A fitted model's guesses for materials that may not exist (not calculations):

Ti3Ir2Ga (P4/mmm); ML-r2SCAN; incompressibility: 188 GPa
Y5SnSe5 (C2/m), (101) surface; ML-r2SCAN; work function φ: 3.4 eV
Li3PSe4 (Pmn21, no. 31); ML-r2SCAN; direction-averaged coefficient of linear thermal expansion (CLTE) at 300 K: 20 10⁻⁶/K
Mo, dilute limit of W doping; ML-r2SCAN; dissolution energy from the elemental solute: -0.2 eV
InGa3S5 (P1); ML-r2SCAN+rVV10; m_h: 1.8 mₑ
C7H7Cl2NO2S (P-1, no. 2); ML-r2SCAN+rVV10; effective mass of electrons: 6 mₑ
Cu2ZnIn2S5 (C2221, no. 20), In_Zn–Zn_In double antisite, charge: 0; ML-r2SCAN; ΔE for site exchange of a nearby atom pair: 0.2 eV
Ca6FeCrN6 (P-6, no. 174), point defect V_N×, N-rich chemical potentials; ML-r2SCAN; formation energy: 2.4 eV